Surrogate-model predictions

Compound, Method, Remark, Work of separation [J/m²]
tetragonal Nb3B2(110)/tetragonal TlSe(211), ML-r²SCAN+rVV10, this method failed a lab check: work of separation, 3.25
Ni(111) bonded to YOF(0001), ML-r²SCAN+rVV10, this method failed a lab check: a work of adhesion's change between two substrates, 0.59